Estimated by a model fitted to DFT

Si, Pd–Al defect pair (PdSi–AlSi) / ML-HSE06 hybrid DFT / binding energy (positive if they attract) (Al_Si(-1) + Pd_Si(+1) → Al_Si–Pd_Si(0)) 0.91 eV
tungstenite (S₂W) [P6₃/mmc], O–Mg defect pair (OS–MgW) / ML-HSE06 hybrid DFT / binding energy (positive if they attract) (between neutral defects) 0.88 eV
β-Ga₂O₃, Te–Al defect pair (TeO–AlGa) / ML-estimated HSE06 hybrid DFT / binding energy (positive if they attract) (Al_Ga(0) + Te_O(+4) → Al_Ga–Te_O(+4)) 0.17 eV
Si2N2O [Cmc21], vacancy of N next to interstitial H / ML-HSE06 hybrid DFT / binding energy (positive if they attract) (v_N(+1) + H_i(+1) → v_N–H_i(+2)) 0.3 eV
sapphire (Al₂O₃), Y–Nb defect pair (YAl–NbAl) / ML-predicted HSE06 hybrid DFT / binding energy (positive if they attract) (Fermi level at the valence band's top) -0.19 eV
monoclinic GaInO₄Zn [P2/m], Re–Nb defect pair (ReGa–NbZn), alloy with ordered site occupancy / ML-predicted HSE06 hybrid DFT / binding energy (positive if they attract) (Fermi level at the valence band's top) -3.47 eV
GaN, Cl–Cl defect pair (Clᵢ–Cl_N) / ML-predicted HSE06 hybrid DFT / binding energy (positive if they attract) (Cl_N(+2) + Cl_i(-1) → Cl_N–Cl_i(+1)) 1.43 eV
Ge, Na–As defect pair (Naᵢ–As_Ge) / ML-HSE06 hybrid DFT / binding energy (positive if they attract) (between neutral defects) 0.11 eV
zinc-blende CSi, S–S defect pair (SC–SC) / surrogate HSE06 hybrid DFT / binding energy (positive if they attract) (Fermi level at the conduction band's bottom) -0.88 eV
α-OSn [P4/nmm], Nb–Al defect pair (NbSn–AlSn) / ML-HSE06 hybrid DFT / binding energy (positive if they attract) (between neutral defects) 0.58 eV
OZn, P–Al defect pair (PZn–AlZn) / ML-HSE06 hybrid DFT / binding energy (positive if they attract) (Fermi level at the valence band's top) -1.33 eV
monoclinic HfO2 [P21/c], Re on Hf's site next to a vacancy of Hf / ML-estimated HSE06 hybrid DFT / binding energy (positive if they attract) (between neutral defects) 4.48 eV
low quartz (O₂Si), H–Ga defect pair (Hᵢ–Ga_Si) / ML-estimated HSE06 hybrid DFT / binding energy (positive if they attract) (Fermi level at the valence band's top) 0.51 eV
β-N₄Si₃ [P6₃/m], Sn–C defect pair (SnSi–CSi) / ML-estimated HSE06 hybrid DFT / binding energy (positive if they attract) (C_Si(-2) + Sn_Si(-2) → C_Si–Sn_Si(-4)) -0.02 eV
GaP, O–Fe defect pair (OP–FeGa) / ML-predicted HSE06 hybrid DFT / binding energy (positive if they attract) (Fermi level at the valence band's top) 0.4 eV
cubic BAs [F-43m], interstitial H next to interstitial O / ML-HSE06 hybrid DFT / binding energy (positive if they attract) (H_i(0) + O_i(0) → H_i–O_i(0)) 0.56 eV
tetragonal rutile O₂Sn, Cr–C defect pair (Crᵢ–C_O) / ML-predicted HSE06 hybrid DFT / binding energy (positive if they attract) (C_O(-1) + Cr_i(+2) → C_O–Cr_i(+1)) 2.13 eV
α-quartz GeO₂, Zr–N defect pair (ZrGe–NO) / ML-HSE06 hybrid DFT / binding energy (positive if they attract) (N_O(+1) + Zr_Ge(0) → N_O–Zr_Ge(+1)) 0.07 eV
AlN, La–Al defect pair (LaAl–AlN) / ML-estimated HSE06 hybrid DFT / binding energy (positive if they attract) (Fermi level at the conduction band's bottom) 0.59 eV
HfZrO4 [Pc], Li on Hf's site next to Na on Hf's site, an ordered alloy / ML-predicted HSE06 hybrid DFT / binding energy (positive if they attract) (between neutral defects) 1.52 eV
cubic O₃Y₂, Te–Sn defect pair (TeO–SnY) / surrogate HSE06 hybrid DFT / binding energy (positive if they attract) (Sn_Y(-1) + Te_O(0) → Sn_Y–Te_O(-1)) 1.06 eV
zinc-blende GeSi, C–Mg defect pair (Cᵢ–Mg_Ge), alloy with ordered site occupancy / surrogate HSE06 hybrid DFT / binding energy (positive if they attract) (Mg_Ge(0) + C_i(+1) → Mg_Ge–C_i(+1)) 1.71 eV
anatase O₂Ti [I4₁/amd], Cl–As defect pair (ClO–AsO) / ML-predicted HSE06 hybrid DFT / binding energy (positive if they attract) (As_O(-1) + Cl_O(+1) → As_O–Cl_O(0)) 0.24 eV
h-BN [P6₃/mmc], N–Cd defect pair (NB–CdB) / ML-HSE06 hybrid DFT / binding energy (positive if they attract) (Cd_B(0) + N_B(+1) → Cd_B–N_B(+1)) 2.05 eV